Crystal	Space group	System	Functional	Remark	Result
IrCuCd2Sb2S6	C2/m, no. 12	-	ML-r2SCAN meta-GGA	-	average volume per atom 21.3 Å³ per atom
PuO(GeO3)	P63/mmc, no. 194	-	ML-r2SCAN shifted to the HSE06 gap	-	Abbe number (ν_d) 29.4
MnLa4O7	Cmcm, no. 63	-	ML-r2SCAN+U and HSE06	-	frequency of the strongest IR mode 200 cm⁻¹
NbSb	P4/nmm, no. 129	-	ML-r2SCAN+rVV10	-	Fermi-level DOS including spin-orbit effects 0.381 per eV per atom
KNaTiCl6	P312	-	ML-r2SCAN+rVV10	-	DOS effective mass m*_DOS (holes) 15.0 mₑ
Mn2AlGe2	Cm	-	ML-r2SCAN meta-GGA	-	maximum spin moment within an atomic sphere 3.11 Bohr magnetons
CsRhAs2O7	P21, no. 4	-	ML-r2SCAN shifted to the HSE06 gap	-	Δn(λ → ∞) 0.062
ScGaHfO5	Pm, no. 6	-	ML-r2SCAN+U	-	estimated lowest direct bandgap 4.40 eV
Y4Cu3Si8Ni2Ir3	Amm2, no. 38	-	ML-r2SCAN meta-GGA	-	cohesive energy 5.63 eV atom⁻¹
Mg2In2Fe5Co4Ir	P-42m, no. 111	-	ML-r2SCAN meta-GGA	-	ρ_calc 8.28 g/cm³
Cs3Sr2NpO6	C2/m, no. 12	-	ML-r2SCAN shifted to the HSE06 gap	-	lowest photon energy with direct absorption coefficient α_dir ≥ 1 μm⁻¹ 3.34 eV
Ba2CuPd3	I-43m, no. 217	-	ML-r2SCAN meta-GGA	-	interband part of Im ε(ω) at a photon energy of 1 eV 16.2
NiSb2	P21/c, no. 14	-	ML-r2SCAN meta-GGA	probably metallic, and in good metals electrons carry most of the heat	minimum phonon thermal conductivity 0.694 W m⁻¹ K⁻¹
YZrAs4	F-43m, no. 216	-	ML-r2SCAN meta-GGA	-	K 89 GPa
MgMo3F20	P-3, no. 147	-	ML-r2SCAN+U shifted to the HSE06 gap	-	589 nm refractive index 1.69
Hf3CoAl2C(101) surface	I4/mmm, no. 139	-	ML-r2SCAN meta-GGA	-	mean in-plane tensile surface stress 1.43 N/m
TiMoNiSi	F-43m, no. 216	-	ML-r2SCAN meta-GGA	-	ρ_calc 7.27 g/cm³
NaIrF5	C2/c, no. 15	-	ML-HSE06 hybrid DFT	-	birefringence 0.077
Zr2CuAs	Amm2	-	ML-r2SCAN meta-GGA	-	ρ × λ (worst axis) 24.7 ×10⁻¹⁶ Ω m²
Ga8Al8SbAs8P7	P1	-	ML-r2SCAN meta-GGA	-	total magnetic moment per atom 0.000 μ_B/atom
GaTaO4	Pnc2, no. 30	-	ML-r2SCAN meta-GGA	-	VB1–VB2 splitting 0.079 eV
AlNb2Ni3	P4/mmm	-	ML-r2SCAN meta-GGA	-	ρ_calc 8.01 g/cm³
HfTi3Nb5RhS8	I-4m2, no. 119	-	ML-r2SCAN meta-GGA	-	C33 239 GPa
Ga3FeC2S2	Fmm2, no. 42	at 300 K	ML-r2SCAN meta-GGA	-	lattice heat conductivity 25.3 W m⁻¹ K⁻¹
Na9V6Bi2AsSe18	C2/m, no. 12	-	ML-r2SCAN meta-GGA	-	separation of the two highest valence bands in the VBM spin channel 0.055 eV
Pt7InH2	C222, no. 21	-	ML-r2SCAN meta-GGA	-	S-wave velocity V_S 1.80 km/s
Sc5Cu2Sb	I4/mcm, no. 140	-	ML-r2SCAN meta-GGA	-	ρ_calc 4.80 g/cm³
BaAl2(P2O7)2	P-1	(010) surface	ML-r2SCAN meta-GGA	-	E − E_VBM of occupied surface states 0.60 eV
Sr2ErZrAs4	P2/m, no. 10	-	ML-r2SCAN+rVV10	-	imaginary permittivity ε″ at 633 nm 10.1
Sr3Gd3Zn2RuO12	Cm, no. 8	-	ML-r2SCAN meta-GGA	-	Curie–Weiss temperature -28 K
Mg5In3	P63/mcm, no. 193	-	ML-r2SCAN meta-GGA	-	total magnetic moment per atom 0.000 μ_B/atom
ZnBiRhO4	Imma	at 300 K	ML-r2SCAN+U	-	lattice thermal diffusivity α_L 2.86 mm²/s